Values estimated by a neural network (not simulated directly):

Compound  Space group  Case  Theory  Percent of lattice heat conduction due to interband phonon tunneling
FrBe4Ga3O9  P2/c  absolute temperature 300 K  ML-DFT-r2SCAN  6.7
Al4ZnGa12Ni3Te4As16  Cmc21  at 300 K  ML-DFT-r2SCAN  1.7
NbNi3O6  P2/c  absolute temperature 300 K  ML-r2SCAN+U  9.5
SrHgCd2S4  I-42m  at 300 K  ML-r2SCAN+rVV10  13.7
MnZnSi2O6  C2/c  absolute temperature 300 K  ML-r2SCAN+U  10.0
TaGaCa2O6  Pm  absolute temperature 300 K  ML-DFT-r2SCAN  12.0
CsCrSe2O6  R-3  absolute temperature 300 K  ML-r2SCAN+U  7.6
Cu2CdSnSeS3  P1  at 300 K  ML-DFT-r2SCAN  2.2
Co2Cs3F7  C2  absolute temperature 300 K  ML-r2SCAN+U  18.2
CuIn3RbSbSe7  Pm  absolute temperature 300 K  ML-DFT-r2SCAN  28.7
Ra2GeS4  Pnma  at 300 K  ML-r2SCAN+rVV10  33.4
SrB2S4  P4/nbm  absolute temperature 300 K  ML-DFT-r2SCAN  2.9